According to ML-DD-RSH-CAM, an indium-for-cadmium substitution (In_{Cd}) in Cd4MgS5 (I-4, no. 82) (remark: further charges may be stable) has a transition level above valence band (+1/0) of 3.21 eV.